ML-DFT-r2SCAN gives v_O⁰ in magnesium cobalt oxide Mg₂Co₃O₈ in C2/m, No. 12 a change in total supercell magnetisation on introducing a vacancy of 0.017 μ_B.
ML-r2SCAN+rVV10 gives Ca₂Hf₃ZrBi₄ intermetallic in Pmmm, No. 47 a D(EF) with spin-orbit interaction of 0.595 per eV per atom.
ML-DFT-r2SCAN predicts that CeGe₄MoPt₁₂Rh in P-6m2, No. 187 has a lowest plasma frequency ωp of 1.92 eV.
ML-DFT-r2SCAN gives the lanthanum plutonium sulfide LaPuS₂ in R3m, No. 160 an ε2^inter(1.5 eV) of 12.2.
ML-r2SCAN+rVV10 gives the palladium tin sulfide Pd₂SnS₆ in C2/m, No. 12 a vibrational Helmholtz energy A_vib at 100 K of 41.3 meV/atom.
ML-DFT-r2SCAN gives La2Pd3In5 in Cmc21 a figure of merit ρ0λ of 23.2 ×10⁻¹⁶ Ω m².
ML-r2SCAN+rVV10 and r2SCAN predicts that the barium magnesium cadmium sulfide BaMg₈Cd₃S₁₂ in P1, No. 1 has a hole polaron coupling constant (Froehlich alpha) of 3.09.
ML-DFT-r2SCAN gives Zr₆W₅Ga intermetallic in Immm, No. 71 a reflectivity for light of wavelength 650 nm of 57.2 %.